A fitted model's guesses for possibly hypothetical materials (not first-principles results):

| Formula | Symmetry | Method | Characteristic Debye temperature Θ [K] |
|---|---|---|---|
| orthorhombic Fe2Mg4Pd6Pt9Zn3 | Pmmm | ML-r²SCAN | 304 |
| HgAl2Te4 | P-42m | ML-r2SCAN+rVV10 | 185 |
| rhombohedral In4KLa8N6Rb | R3m | ML-r²SCAN | 234 |
| Tl2V2RuAu8 | P42/mmc | ML-r²SCAN | 158 |
| cubic Al16Os7Zr6 | Fm-3m | ML-r²SCAN | 413 |
| tetragonal Al4HfIr5 | P4/mmm | ML-r²SCAN | 411 |
| tetragonal PdSr8 | I4/mmm | ML-r²SCAN | 142 |
| monoclinic IrZnZr2 | P2_1/m | ML-r²SCAN | 288 |
| rhombohedral In2S6Sb3 | R32 | ML-r2SCAN+rVV10 | 167 |
| monoclinic AgMoNbO6 | P2_1/c | ML-r²SCAN | 328 |
| monoclinic BaGeS3 | P2_1/c | ML-r2SCAN+rVV10 | 217 |
| CaTm2O4 | Pnma | ML-r²SCAN | 418 |
| orthorhombic C2Hf6Mn3O6Ti | Pmm2 | ML-r²SCAN | 456 |
| Ge3Al2In | P4/mmm | ML-r²SCAN | 238 |
| cubic Pd23Pt6 | Fm-3m | ML-r²SCAN | 279 |
| ReTcSbSe6 | R-3 | ML-r²SCAN | 242 |
| monoclinic Ag7AuGa8La3Sc2 | Pc | ML-r²SCAN | 250 |
| monoclinic Mg3N8Sr6Th | P2_1/m | ML-r²SCAN | 397 |
| Pb4Hf3SnO12 | P-1 | ML-r²SCAN | 355 |
| monoclinic C12H8Cl2Br4Ni | P2_1/c | ML-r2SCAN+rVV10 | 230 |
| tetragonal MnRu3TaV5 | P4/mmm | ML-r²SCAN | 457 |
| tetragonal Ge2OSc2Y2 | I4/mmm | ML-r²SCAN | 435 |
| LaYNi4Si2 | Pmm2 | ML-r²SCAN | 337 |
| cubic Co4NbNi | F-43m | ML-r²SCAN | 383 |
| tetragonal PdScZr2 | I4/mmm | ML-r²SCAN | 306 |
| tetragonal CsO8ScW2 | I4mm | ML-r²SCAN | 301 |
| tetragonal Co3InSc4 | P4/mmm | ML-r²SCAN | 413 |
| VFeO | C2/m | ML-r²SCAN | 542 |
| monoclinic Co8Mn3 | C2/m | ML-r²SCAN | 483 |
| hexagonal Ni3PdTa2Ti4Zr6 | P-6m2 | ML-r²SCAN | 308 |
| Ga6As2TeSe3 | P4mm | ML-r²SCAN | 253 |
| hexagonal CoGa2Zr6 | P-62m | ML-r²SCAN | 343 |